ML-r2SCAN meta-GGA gives Ga and V on each other's sites in VGa₂ (Cmcm, orthorhombic) (charge: 0) an energy to exchange two nearby atoms of 2.20 eV.
ML-r2SCAN meta-GGA gives Al and Rh on each other's sites in Rh7Al (Fm-3m) (charge: 0) an energy to exchange two nearby atoms of 0.50 eV.